# Values estimated by a neural network (not calculations)

Q: What does ML-r²SCAN and HSE06 give for CaCuP2O7 [P2_1/c]?
A: The highest LO frequency of the IR-active modes is 1237 1/cm.